Mg₈Al₂In₄Ni₃Ag₂ (P-3m1, No. 164) / ML-r2SCAN / shear modulus: 36 GPa
PbTe(111) (Fm-3m) on a BaMoO₄(001) (I4₁/a) substrate / ML-r2SCAN+rVV10 (remark: this method failed a lab check) / work of separation: 0.3 J/m²